Estimates, from a fitted model

compound | ML-estimated refractive index n
B7K9Li3O21Pr3 1.6
AuC2CsN2 (R-3, no. 148) 1.7
FeHoO4Zn 2.1
GdIO4 2.0
GaKS2 2.0
AgClO7H6 (P63mc) 1.5
CaMnSbF 2.7
CsBi(WO4)2 2.2